Machine-learning estimates, not calculations

1. 4H-SiC, Lu on C's site next to interstitial O: surrogate HSE06 pair binding energy for a Fermi level at the valence band's top 1.5 eV
2. YF3, Hf(i) in the 0 charge state, orthorhombic: ML-HSE06 migration enthalpy 1.09 eV
3. wurtzite AlN, Cr interstitial with charge +1: ML-predicted r2SCAN migration enthalpy 2.13 eV
4. HfSiO4 in I41/amd, Mn_int in charge state +3, zircon-type: estimated r2SCAN migration barrier 0.61 eV
5. α-Al2O3 in R-3c, complex of Be at an Al site and a Zn atom occupying an Al site: surrogate HSE06 energy gain upon Be_Al(+1) + Zn_Al(0) → Be_Al–Zn_Al(+1) 0.5 eV
6. quartz-type GeO2, V_Ge defect in the first coordination shell of one Sn atom in place of a host Ge atom: ML-estimated HSE06 (remark: shallow levels aren't counted) ε(+1/0) − E_V 0.96 eV
7. cubic Sc2O3 in Ia-3, H interstitial and Zr on the Sc sublattice on neighbouring sites: ML-HSE06 binding energy (positive if they attract) (between neutral defects) 3.61 eV
8. HfZrO4 in Pc, silver in place of one zirconium atom paired with a sodium atom occupying a hafnium site, an ordered alloy: ML-HSE06 binding energy associated with Ag_Zr(0) + Na_Hf(+1) → Ag_Zr–Na_Hf(+1) 1.01 eV
9. α-quartz SiO2 in P3221, complex of a single Zr atom replacing Si and P substituting for O at nearest-neighbour separation: estimated HSE06 neutral-state association energy 0.33 eV
10. rutile SnO2, Hf substituting for Sn next to a vacancy on the Sn sublattice: ML-predicted HSE06 binding energy (positive if they attract) (between neutral defects) 1.06 eV
11. α-GaN, one Sc atom in place of a host Ga atom directly beside the Ni interstitial: ML-HSE06 (remark: shallow levels aren't counted) ε(+2/+1) referenced to the valence band edge 0.84 eV
12. LiTaO3 in R3c, interstitial boron diffusion, rhombohedral, charge -1: estimated HSE06 hopping barrier for long-range diffusion 1.42 eV